Estimated by a model fitted to DFT

monoclinic HfO2 (P21/c), Y on Hf's site next to interstitial N / ML-HSE06 (remark: shallow levels aren't counted) / transition level above valence band (+3/+2): 0.11 eV